{"formula": "RbZn6(BF4)F12", "sg": "C2/m", "xc": "ML-DFT-PBEsol", "bulk modulus B0 [GPa]": 49.2}
{"formula": "SnTe(100)/monoclinic BiVO₄(010)", "xc": "ML-r2SCAN+rVV10", "remark": "this method failed a lab check", "interfacial work of separation [J m⁻²]": 0.48}
{"formula": "Os(0001)–SnO₂(101) interface", "xc": "ML-r2SCAN+rVV10", "remark": "this method failed a lab check", "interfacial work of separation [J m⁻²]": 2.46}
{"formula": "amorphous Se73Zr27 oxide", "xc": "ML-DFT (r2SCAN)", "remark": "a learned potential made the glass", "estimated bandgap energy with band tails included [eV]": 3.29}
{"formula": "NbRh/F-terminated diamond(100) stack", "xc": "ML-r2SCAN with HSE06 band edges", "remark": "this method failed a lab check", "n-SBH [eV]": 0.75}
{"formula": "CdGeN2", "sg": "Pna21", "case": "C on N's site", "xc": "ML-r2SCAN with HSE06 band edges", "remark": "further charges may be stable", "(0/-1) thermodynamic transition level above the valence band edge [eV]": 1.47}
{"formula": "LaSe₃", "sg": "P4̄2₁m", "case": "point defect N_{Se}", "xc": "ML-hybrid DFT (HSE06)", "remark": "further charges may be stable", "(+1/0) thermodynamic transition level above the valence band edge [eV]": 0.28}
{"formula": "Rh(001)–Sr-ended SrHfO₃(101) interface", "xc": "ML-r2SCAN+rVV10 with HSE06 band edges", "n-SBH [eV]": 2.73}
{"formula": "Hf₀.₇₉Te₀.₂₁O₀.₃₄₈N₁.₁₀₁ glass", "xc": "ML-r2SCAN+rVV10", "remark": "a learned potential made the glass", "energy of formation [eV per atom]": -1.92}
{"formula": "Ca₂YAgSb₃", "sg": "I4/mmm", "xc": "ML-DFT (r2SCAN)", "G-modulus [GPa]": 24.3}
{"formula": "ZnMnO3", "sg": "R3c", "xc": "ML-hybrid DFT (HSE06)", "estimated electronic band gap [eV]": 2.45}
{"formula": "SrCu₂GeS₄", "sg": "I4̄2m", "xc": "ML-hybrid DFT (HSE06)", "estimated electronic band gap [eV]": 2.04}